Machine-learning estimates, not calculations

According to ML-r2SCAN+rVV10, the NbSi2(0001)–Sr(001) interface (remark: this method has passed no lab check, and failed one on pairs that react) has an interfacial cleavage energy of 1.76 J m-2.